Learned estimates of DFT results for known or invented materials:

[ML-r²SCAN] Sm3H3WSe3O18 in Pna21: m_h = 22 m0